Approximate values from a learned model for known or invented materials:

Formula, Space group, System, Functional, Remark, Result
a-Ge25S33Sb32Si10, -, -, ML-r²SCAN+rVV10, a learned potential made the glass, formation energy per atom -0.2 eV/atom
GeTiSe3, I2_13, -, "ML-HSE06 with spin-orbit coupling where it matters, over all directions", -, average electron effective mass 1.2 m₀
Al0.8125In0.1875N/Al0.8125In0.1875N interface on Al0.1875Ga0.8125N(0001), -, -, ML-HSE06 + SOC, this method failed a lab check, conduction band offset ΔEc (positive if lower in the first layer) 0.0 eV
CaGaO(BO3), Ccc2, silicon dopant on a gallium site, ML-r²SCAN with HSE06 band edges, further charges may be stable, (0/+) donor level above the valence band 5.3 eV
Zn2Be2SeS3, Pmn2_1, selenium-on-beryllium antisite, ML-HSE06, further charges may be stable, (0/+) donor level above the valence band 1.0 eV
MoMnCo2(210), Fm-3m, -, ML-RPBE, -, E_ads(H) from RPBE -0.6 eV
Gd2Cu2O2SeS, P4mm, -, ML-r2SCAN, -, average electron effective mass 0.4 m₀
Sc5Co2Ge7, P1, -, ML-r2SCAN, -, plasma frequency ωp 2.1 eV
ZnSnN2, I-42d, aluminum dopant on a zinc site, ML-HSE06, further charges may be stable, (0/+) donor level above the valence band 1.1 eV
film of ZrRu2 on InAlAs2(110), -, -, ML-r²SCAN with HSE06 band edges, this method failed a lab check, Schottky barrier height for electrons 0.4 eV
NaPtCu(1110), Imma, -, ML-r²SCAN+rVV10, -, work function Φ 3.7 eV
Sr2Nb4Al7(01-12), R-3m, -, ML-r2SCAN, -, work function Φ 3.4 eV